Within ML-GGA-PBEsol, Sc5Rh4Ga10 [P4/mbm, no. 127] is found to have an electrical resistivity at 300 K of 80 micro-ohm cm.

Within ML-r²SCAN, Zr4InTe [P4/nmm, no. 129] is found to have an electrical resistivity at 300 K of 45.8 micro-ohm cm.

Within ML-GGA-PBEsol, Zr3Nb2Mo [P2_1/m, no. 11] is found to have an electrical resistivity at 300 K of 72 micro-ohm cm.

Within ML-r²SCAN, Hf4TaGe4Bi3C3 [I4/m, no. 87] is found to have an electrical resistivity at 300 K of 27.8 micro-ohm cm.

Ni3Ge6Sb4As11 [Fmm2, no. 42] was studied in ML-r²SCAN, where its electrical resistivity at 300 K equals 52 micro-ohm cm.

Within ML-r²SCAN, Ti12Ge7Sb7Pd16Pt16 [Fm-3m, no. 225] is found to have an electrical resistivity at 300 K of 106 micro-ohm cm.

Hf4In2C3 [P-3m1, no. 164] was studied in ML-r²SCAN, where its electrical resistivity at 300 K equals 24.9 micro-ohm cm.

CaPt3O4 [P2/m, no. 10] was studied in ML-r²SCAN, where its electrical resistivity at 300 K equals 9.0 micro-ohm cm.